Machine-learning estimates (not calculations).

At the ML-r2SCAN with hybrid band edges level, 4H-SiC with an amorphous La0.5Sc0.5O0.91N0.39 overlayer (remark: a learned potential made the glass; this method failed a lab check) shows a conduction-edge offset (La0.5Sc0.5O0.91N0.39 relative to 4H-SiC) of -0.1 eV.